# Learned estimates of DFT results for materials that may not exist (not calculations)

formula  method  remark  εs
amorphous Ge₂₁Se₁₉Te₆₀  ML-r²SCAN  a learned potential made the glass  21.4
amorphous SiO₂-Nb₂O₅-La₂O₃-B₂O₃ (21.6 mol% Nb₂O₅, 14.4 mol% La₂O₃ and 7.9 mol% B₂O₃, balance SiO₂)  ML-r²SCAN  a learned potential made the glass  11.7
amorphous Ga₂O₃-Lu₂O₃-SnO₂-ZnO (26.9 mol% Ga₂O₃, 26.9 mol% Lu₂O₃ and 15.4 mol% ZnO, balance SnO₂)  ML-r²SCAN  a learned potential made the glass  14.0
amorphous La₀.₅₅Zr₀.₄₅OxNy (N/(N+O) = 0.41)  ML-r²SCAN  a learned potential made the glass  27.5